Surrogate-model predictions

We ran ML-estimated r²SCAN+rVV10 on TiTe2(0001) on a HoRh(111) substrate and found that its work of separation is 1.6 J/m².
We ran ML-estimated r²SCAN+rVV10 on PbF4(001) on a cubic CsPbBr3(100) substrate and found that its work of separation is 0.7 J/m².
When Fe(110) on a Ni3Ge(111) substrate is calculated with ML-estimated r²SCAN+rVV10, the work of separation is 4.15 J/m².
When P21/c La2Si2O7(001) on Pna21 BiInO3(100) is calculated with ML-estimated r²SCAN+rVV10, the work of separation is 1.45 J/m².